Calculated results with some random noise added

alpha-alumina in R-3c, #167, Li_Al defect by approximate HSE06 (remark: the host may rearrange around Li_Al(+2); the host may rearrange around Li_Al(+1)) => E(2+/1+) - E_VBM -0.14 eV
bixbyite In2O3 in Ia-3, Zr on In's site next to a vacancy of O by approximate HSE06 => E(2+/1+) - E_VBM 2.57 eV
m-hafnium oxide, (Zr_Hf–Lu_Hf) defect complex by approximate HSE06 => E(0/1-) - E_VBM 0.66 eV
4H-silicon carbide, (Si_C–Cl_C) defect complex by approximate HSE06 => E_bind (Cl_C^× + Si_C^× -> (Cl_C–Si_C)^×, isolated defects minus complex) -0.07 eV
monoclinic zirconia in P21/c, #14, (Si_Zr–N_O) defect complex by approximate HSE06 => E_bind (neutral defects, isolated defects minus complex) 0.62 eV
tantalum nitride (TaN) in P-6m2, #187, chromium–vacancy pair moving on the tantalum sublattice, WC-type by approximate r²SCAN => E_mig within the (0 0 1) plane 3.38 eV
gallium oxide (Ga2O3) in C2/m, #12, yttrium–vacancy pair moving on the gallium sublattice, β-phase, triply negative by approximate r²SCAN (remark: r2SCAN's barrier changed by +0.34 eV from the smaller supercell to the larger, so it may not be converged in the cell's size; In r2SCAN a form with the empty site further from the guest, or the host further rearranged, lies up to 0.2 eV below the lowest compact form) => migration barrier along [0 1 0] 2.01 eV
h-boron nitride in P63/mmc, #194, (C_B–Al_B) defect complex by approximate HSE06 => E_bind (Al_B^× + C_B^× -> (Al_B–C_B)^×, isolated defects minus complex) 0.47 eV
zinc-blende GaP in F-43m, N on P's site next to Zn on Ga's site by approximate HSE06 => E_bind (N_P^× + Zn_Ga′ -> (N_P–Zn_Ga)′, isolated defects minus complex) 0.08 eV
wurtzite aluminum nitride, (V_N–Ga_Al) defect complex by approximate HSE06 => E_bind (Ga_Al^× + V_N^•• -> (Ga_Al–V_N)^••, isolated defects minus complex) 0.5 eV
cubic calcium fluoride, (V_F–Na_Ca) defect complex by approximate HSE06 => E_bind (Na_Ca′ + V_F^× -> (Na_Ca–V_F)′, isolated defects minus complex) -0.01 eV
diamond cubic silicon, (F_i–Zn_Si) defect complex by approximate HSE06 => E_bind (E_F at the VBM, isolated defects minus complex) 0.92 eV
zinc-blende aluminum arsenide in F-43m, #216, (V_As–C_As) defect complex by approximate HSE06 => E_bind (E_F at the VBM, isolated defects minus complex) 1.47 eV